Task: estimate the ML-r2SCAN+rVV10 with HSE06 band edges result for Cu3PSe4(110) (Pmn21) contacted by ErAs(100) (Fm-3m) (remark: this method failed a lab check; 4f levels left out).
Answer: n-SBH 0.39 eV

Task: estimate the ML-r2SCAN+rVV10 with HSE06 band edges result for SrCl2(110) (Pnnm) contacted by InTe(111) (Fm-3m) (remark: this method failed a lab check).
Answer: n-SBH 2.81 eV

Task: estimate the ML-r2SCAN+rVV10 with HSE06 band edges result for Fm-3m PtIn2(111) on P21/c La2SiO5(100) (remark: this method failed a lab check).
Answer: n-SBH 2.57 eV

Q: What does ML-r2SCAN+rVV10 with HSE06 band edges give for Cu3VS4(110) (P-43m) contacted by Au(111) (Fm-3m) (remark: this method failed a lab check)?
A: The n-SBH is 1.18 eV.